Estimated by a model fitted to DFT

We ran surrogate r2SCAN+rVV10 on the ScPt(110) (Pm-3m)/RbH(100) (Fm-3m) interface (remark: this method failed a lab check: work of separation) and found that its interfacial work of separation is 0.73 J/m².
When P63/mmc C(0001) on Fm-3m CdF2(110) is calculated with surrogate r2SCAN+rVV10 (remark: this method failed a lab check: work of separation), the interfacial work of separation is 0.32 J/m².
We ran surrogate r2SCAN+rVV10 on the TaN(100) (Fm-3m)/In(001) (I4/mmm) interface and found that its interfacial work of separation is 1.18 J/m².
We ran surrogate r2SCAN+rVV10 on the Zr(10-11) (P6₃/mmc)/Ru(0001) (P6₃/mmc) interface and found that its interfacial work of separation is 4.95 J/m².
When the Au(100) (Fm-3m)/Na₃Sb(0001) (P6₃/mmc) interface is calculated with surrogate r2SCAN+rVV10 (remark: this method failed a lab check: work of separation), the interfacial work of separation is 1.04 J/m².
We ran surrogate r2SCAN+rVV10 on the Zr₂InN(0001) (P6₃/mmc)/NbGe₂(10-10) (P6₂22) interface and found that its interfacial work of separation is 3.5 J/m².
We ran surrogate r2SCAN+rVV10 on the PtTe(0001) (R-3m)/Mg(0001) (P6₃/mmc) interface and found that its interfacial work of separation is 0.96 J/m².
We ran surrogate r2SCAN+rVV10 on the TiTc(100) (Pm-3m)/Ta₂C(0001) (P-3m1) interface and found that its interfacial work of separation is 5.6 J/m².
We ran surrogate r2SCAN+rVV10 on Fm-3m Ni(100) on Fm-3m Na2S(110) (remark: this method failed a lab check: work of separation) and found that its interfacial work of separation is 1.36 J/m².
We ran surrogate r2SCAN+rVV10 on the Pd(111) (Fm-3m)/Ta₂C(10-10) (P-3m1) interface and found that its interfacial work of separation is 5.54 J/m².
We ran surrogate r2SCAN+rVV10 on the MnPt(101) (P4/mmm)/RuB₂(001) (Pmmn) interface and found that its interfacial work of separation is 3.73 J/m².
We ran surrogate r2SCAN+rVV10 on the Ca₄P₂O(110) (I4/mmm)/GdNbO₄(22-1) (C2/c) interface and found that its interfacial work of separation is 0.9 J/m².
When the TaSi₂(10-10) (P6₄22)/LaZn(111) (Pm-3m) interface is calculated with surrogate r2SCAN+rVV10, the interfacial work of separation is 2.91 J/m².
When P-421c Pd4S(001) on Fd-3m HfW2(100) is calculated with surrogate r2SCAN+rVV10, the interfacial work of separation is 5.6 J/m².
We ran surrogate r2SCAN+rVV10 on the TaN(100) (Fm-3m)/Lu₂Ti₂O₇(110) (Fd-3m) interface (remark: this method failed a lab check: work of separation) and found that its interfacial work of separation is 1.45 J/m².
We ran surrogate r2SCAN+rVV10 on I41/amd WB(112) on P63/mmc AuSn(10-11) and found that its interfacial work of separation is 2.03 J/m².
When the Sr₄As₂O(001) (I4/mmm)/NaF(100) (Fm-3m) interface is calculated with surrogate r2SCAN+rVV10, the interfacial work of separation is 0.45 J/m².
We ran surrogate r2SCAN+rVV10 on the Sb(0001) (R-3m)/MgSiN₂(010) (Pna2₁) interface (remark: this method failed a lab check: work of separation) and found that its interfacial work of separation is 0.47 J/m².
When the RbHoO₂(10-14) (R-3m)/SiO₂(10-11) (P3₂21) interface is calculated with surrogate r2SCAN+rVV10, the interfacial work of separation is 1.79 J/m².
When the BaMg₂P₂(0001) (P-3m1)/GeS(001) (Pnma) interface is calculated with surrogate r2SCAN+rVV10, the interfacial work of separation is 0.44 J/m².
We ran surrogate r2SCAN+rVV10 on the NdPt₂(100) (Fd-3m)/Rh(100) (Fm-3m) interface and found that its interfacial work of separation is 4.11 J/m².
We ran surrogate r2SCAN+rVV10 on the As₂Te₃(201) (C2/m)/GaSb(110) (F-43m) interface and found that its interfacial work of separation is 0.28 J/m².
When the SrPd₅(10-10) (P6/mmm)/Pd₇Se₂(10-1) (P2₁/c) interface is calculated with surrogate r2SCAN+rVV10, the interfacial work of separation is 2.77 J/m².
When the NaHF₂(11-20) (R-3m)/TaVO₅(101) (Pnma) interface is calculated with surrogate r2SCAN+rVV10, the interfacial work of separation is 0.78 J/m².